Properties predicted by machine learning for real and hypothetical materials (not first-principles results).

[ML-r2SCAN] Ni3Si/AlAs(110): interfacial energy = 1.30 J m-2
[ML-r2SCAN] NbCrN/AlGaN2(000-1): interfacial energy = -0.24 J m-2